Machine-learning estimates, not calculations

We ran ML-r2SCAN+rVV10 on P-421c Pd4S(110) on P63/mmc YCuO2(10-10) (remark: this method failed a lab check: work of separation) and found that its work of separation is 1.5 J/m².
We ran ML-r2SCAN+rVV10 on a film of FeNi3(100) on SrZn2P2(0001) (remark: this method failed a lab check: work of separation) and found that its work of separation is 2.7 J/m².
When the interface between Ti(0001) and B-terminated HfB2(0001) (aluminium diboride type) is calculated with ML-r2SCAN+rVV10 (remark: this method has passed no lab check, and failed one on pairs that react), the work of separation is 6.8 J/m².
We ran ML-r2SCAN+rVV10 on a film of CdTe(110) on K3OI(110) and found that its work of separation is 0.2 J/m².
When C2/m Ni3Sn4(100) on R-3m NaInS2(10-14) is calculated with ML-r2SCAN+rVV10 (remark: this method failed a lab check: work of separation), the work of separation is 1.4 J/m².
When a film of MnGa(001) on HoS(100) is calculated with ML-r2SCAN+rVV10, the work of separation is 2 J/m².
We ran ML-r2SCAN+rVV10 on Hf(0001) on MoO2(100) (tugarinovite structure) (remark: this method has passed no lab check, and failed one on pairs that react) and found that its work of separation is 3.8 J/m².
We ran ML-r2SCAN+rVV10 on a film of Sc2O2S(0001) on BeO(0001)A and found that its work of separation is 1.1 J/m².
When a film of NbSb2(001) on Pd7Se2(001) is calculated with ML-r2SCAN+rVV10, the work of separation is 3.1 J/m².
We ran ML-r2SCAN+rVV10 on a film of rock-salt NbN(100) on In4Sn3O12(01-1) (remark: this method failed a lab check: work of separation) and found that its work of separation is 2.3 J/m².
We ran ML-r2SCAN+rVV10 on a film of FePt(100) on HfPdSn(110) (remark: this method failed a lab check: work of separation) and found that its work of separation is 3.4 J/m².
We ran ML-r2SCAN+rVV10 on a film of Sr3BiN(110) on Ba2PbO4(001) and found that its work of separation is 1.1 J/m².
We ran ML-r2SCAN+rVV10 on a film of Co2MnSn(110) on CoSi2(110) and found that its work of separation is 3.9 J/m².
When a film of InSe(0001) [P63/mmc] on PrBr3(10-10) is calculated with ML-r2SCAN+rVV10, the work of separation is 0.2 J/m².
We ran ML-r2SCAN+rVV10 on a film of Sm(0001) on ZrMo2(110) and found that its work of separation is 3.4 J/m².
When a film of TaNi3(001) on YGe3(001) is calculated with ML-r2SCAN+rVV10, the work of separation is 3.3 J/m².